A fitted model's guesses for materials that may not exist.

We ran ML-r2SCAN meta-GGA on Ca2InGaF8 in P2/m and found that its effective mass of a hole (m*$_{h}$) is 2.1 m0.